# Values estimated by a neural network for known or invented materials

ML-r²SCAN with HSE06 band edges run on BeBi2Ge in I-42d, tetragonal, P_Ge, growth conditions giving the lowest defect formation energy (remark: further charges may be stable) finished: defect formation energy E^f for a mid-gap Fermi level = 1.2 eV
ML-r2SCAN meta-GGA run on Ru in Al at 400 K finished: ΔG_seg at grain boundaries = -0.5 eV
ML-r2SCAN meta-GGA run on NdTl3 in Pm-3m finished: ρ(300 K) = 19 micro-ohm cm
ML-r²SCAN+rVV10 with HSE06 band edges run on AlCa2GaSe5 in Cmc2_1, orthorhombic, v_Ga, growth conditions giving the lowest defect formation energy (remark: further charges may be stable) finished: defect formation energy E^f for a mid-gap Fermi level = 1.2 eV
ML-r²SCAN+rVV10 with HSE06 band edges run on boron suboxide (10-11) (R-3m) with a vanadium dihydride (111) (Fm-3m) overlayer (remark: this method failed a lab check) finished: n-type barrier height = 1.3 eV
ML-r2SCAN meta-GGA run on Mg2Ni2Tl in Cmmm, orthorhombic finished: estimated E_gap = 0.0 eV
ML-r²SCAN+rVV10 run on BaLa4P4S in I4/mmm finished: compression modulus = 69 GPa
ML-r²SCAN+rVV10 run on BaSe2Zn in P3m1, trigonal finished: hole effective mass m_h* = 0.9 m₀
ML-r2SCAN meta-GGA run on CaMgAlCN in P3m1 finished: estimated E_gap = 1.8 eV
ML-r²SCAN+rVV10 with HSE06 band edges run on tantalum oxynitride (100) (P2_1/c) with a molybdenum disilicide (001) (I4/mmm) overlayer (remark: this method failed a lab check) finished: n-type barrier height = 0.3 eV
ML-r2SCAN meta-GGA run on NiO4Zn3(010) in Pmn2_1, orthorhombic finished: E_vac − E_VBM = 5.4 eV
ML-r²SCAN+rVV10 with HSE06 band edges run on monolayer SnS2 on Co(10-10) (remark: this method failed a lab check) finished: n-type barrier height = 0.7 eV
ML-r²SCAN+rVV10, averaged at 300 K, over all directions run on GaOSbSr in C2, monoclinic finished: avg. m_h* = 0.4 m₀
ML-r2SCAN meta-GGA run on Sc3ZrCo8 in R3m finished: r2SCAN plasma frequency = 3.1 eV
ML-r2SCAN meta-GGA run on hafnium oxide–NiTi interface (remark: a learned potential made the glass) finished: work of separation with slabs frozen at the interface geometry = 3.4 J m-2
ML-HSE06 with spin-orbit coupling where it matters, averaged at 300 K, over all directions run on CaZnO2 in I-42d finished: HSE06 mean hole effective mass m_h* = 2.2 m₀
ML-r²SCAN+rVV10 run on amorphous Si84Ge10Al6 oxide (remark: a learned potential made the glass) finished: Young's modulus = 66 GPa
ML-r2SCAN meta-GGA run on CaLuSi2(011) in Pmmn, orthorhombic finished: r2SCAN E_ad(CO) = -1.4 eV
ML-r2SCAN meta-GGA run on CoSrZn in C2/m, monoclinic finished: compression modulus = 38 GPa
ML-r2SCAN meta-GGA run on Hf2Pd6Ta3Ti9(001) in I4/mmm, tetragonal finished: surface formation energy = 1.9 J m-2
ML-r²SCAN+rVV10 with HSE06 band edges run on scandium chloride (0001) (R-3)/lead zirconate (001) (Pbam) interface finished: valence-band offset (film minus the substrate) = -3.2 eV
ML-HSE06 with spin-orbit coupling run on Cu2S4SiZn in I-4, tetragonal finished: estimated E_gap = 3.0 eV
ML-r²SCAN+rVV10 with HSE06 band edges run on rhodium ditelluride/bismuth selenide monolayer (remark: this method failed a lab check) finished: n-type barrier height = -0.4 eV
ML-r2SCAN meta-GGA run on Pd13Pt2 in P-1, triclinic finished: unscreened plasma frequency = 5.3 eV